Estimated by a model fitted to DFT

Formula; Symmetry; System; Method; Remark; Result
Ge; Fd3̄m; cobalt–vacancy pair moving on the germanium sublattice, diamond-cubic, charge state -1; ML-r2SCAN; -; migration barrier 1 eV
monoclinic ZrO₂; P2₁/c; cadmium–indium complex (Cd_{Zr}–In_{Zr}); ML-estimated HSE06; -; pair binding energy (Cd_{Zr}′′ + In_{Zr}′ → (Cd_{Zr}-In_{Zr})′′′, positive = bound) -0.26 eV
hexagonal La₂O₃; P3̄m1; germanium–indium complex (Ge_{La}–In_{La}); surrogate HSE06; -; pair binding energy (Ge_{La}′′′ + In_{La}′′ → (Ge_{La}-In_{La})′′′′′, positive = bound) -0.15 eV
wurtzite AlN; P6₃mc; iron–magnesium complex (Fe_{Al}–Mg_{Al}); ML-predicted HSE06; shallow levels aren't counted; (1-/2-) thermodynamic transition level above the valence band edge 3.98 eV
theta-Al₂O₃; C2/m; beryllium–tungsten complex (Be_{Al}–W_{Al}); ML-predicted HSE06; -; pair binding energy (Be_{Al}′ + W_{Al}••• → (Be_{Al}-W_{Al})••, positive = bound) 1.66 eV
rutile GeO₂; -; sulfur–hydrogen complex (S_{O}–Hᵢ); ML-HSE06; -; pair binding energy (S_{O}× + Hᵢ• → (S_{O}-Hᵢ)•, positive = bound) 0.15 eV
ferroelectric orthorhombic HfO₂; -; tin–tin complex (Sn_{Hf}–Sn_{Hf}); surrogate HSE06; shallow levels aren't counted; (2-/4-) thermodynamic transition level below the conduction band edge 1.2 eV
YF₃; Pnma; Bᵢ migration, orthorhombic, charge state -1; surrogate r2SCAN; -; migration barrier 1.12 eV
Si2N2O; Cmc21; Sn migration by the interstitial mechanism, orthorhombic, charge 0; estimated HSE06; -; migration barrier 0.86 eV
wurtzite ZnO; P6₃mc; vacancy–lithium complex (V_{Zn}–Liᵢ); ML-HSE06; shallow levels aren't counted; (1+/0) thermodynamic transition level below the conduction band edge 2.45 eV
zinc-blende InP; -; silver–tellurium complex (Ag_{In}–Te_{P}); ML-estimated HSE06; -; pair binding energy (Fermi energy at mid-gap, positive = bound) 0.92 eV
alpha-quartz SiO2; P3221; C on O's site next to interstitial Li; ML-HSE06; shallow levels aren't counted; (1+/0) thermodynamic transition level above the valence band edge 3.28 eV
cubic GaP; -; cadmium–yttrium complex (Cd_{Ga}–Y_{Ga}); ML-predicted HSE06; shallow levels aren't counted; (0/1-) thermodynamic transition level below the conduction band edge 2.14 eV
diamond cubic Si; Fd3̄m; sulfur–manganese complex (S_{Si}–Mnᵢ); ML-HSE06; -; pair binding energy (S_{Si}× + Mnᵢ• → (S_{Si}-Mnᵢ)•, positive = bound) 1.56 eV
Sc₂O₃; Ia3̄; selenium–vacancy pair moving on the oxygen sublattice, bixbyite, charge state 0; ML-r2SCAN; -; migration barrier 3.76 eV
hafnon (HfSiO₄); -; barium–antimony complex (Ba_{Hf}–Sb_{Hf}); estimated HSE06; shallow levels aren't counted; (0/1-) thermodynamic transition level above the valence band edge 1.28 eV